Estimated by a model fitted to DFT

Fm-3m Pt(110) on Fddd TiSi2(111)
functional: ML-r²SCAN+rVV10
work of separation: 4.97 J m-2

ZrTe2 (0001) on a ThNi2 (0001) substrate
functional: ML-r²SCAN+rVV10
work of separation: 1.87 J m-2

bcc W (110) on a Rb2P3 (001) substrate
functional: ML-r²SCAN+rVV10
remark: this method failed a lab check: work of separation
work of separation: 0.48 J m-2

PtSb (10-10) on a RbDyS2 (0001) substrate
functional: ML-r²SCAN+rVV10
remark: this method failed a lab check: work of separation
work of separation: 0.29 J m-2

Im-3m V(110) on P63/mmc Ti3Al(0001)
functional: ML-r²SCAN+rVV10
work of separation: 4.73 J m-2

TiRu (100) on a RbLaS2 (10-14) substrate
functional: ML-r²SCAN+rVV10
remark: this method failed a lab check: work of separation
work of separation: 1.65 J m-2

Li (110) in contact with diamond-type C (001)
functional: ML-r²SCAN+rVV10
remark: this method failed its lab check
work of separation: 2.6 J m-2

WB (001) on an Ag (100) substrate
functional: ML-r²SCAN+rVV10
work of separation: 2.5 J m-2

Pd (110) on a LaCuO3 (10-14) substrate
functional: ML-r²SCAN+rVV10
work of separation: 2.24 J m-2

Fm-3m Pd(100) on P213 PdGa(100)
functional: ML-r²SCAN+rVV10
work of separation: 3.4 J m-2

TaS2 (0001) on a BeS (111)B substrate
functional: ML-r²SCAN+rVV10
remark: this method failed a lab check: work of separation
work of separation: 0.69 J m-2

Co2FeGa (111) on a Bi (0001) substrate
functional: ML-r²SCAN+rVV10
work of separation: 1.81 J m-2

P2/c MgWO4(010) on P21/c Ag2SiS3(001)
functional: ML-r²SCAN+rVV10
work of separation: 0.4 J m-2

NiAl (110) in contact with ZnAl2O4 (001)
functional: ML-r²SCAN+rVV10
remark: this method failed a lab check: a work of adhesion's change between two substrates
work of separation: 1.15 J m-2

Co2MnSi (111) on a LaNi2 (111) substrate
functional: ML-r²SCAN+rVV10
work of separation: 3.16 J m-2

MgMoN2 (10-10) on a GaAs (110) substrate
functional: ML-r²SCAN+rVV10
work of separation: 1.1 J m-2